Estimates for ideal, clean interfaces

| crystal | method | work of separation [J/m²] |
|---|---|---|
| trigonal Sc2C(0001) on an orthorhombic PtSi(011) substrate | ML-r2SCAN+rVV10 | 3.6 |
| orthorhombic BaCeO3(010) on a tetragonal SnO2(100) substrate | ML-r2SCAN+rVV10 | 1.2 |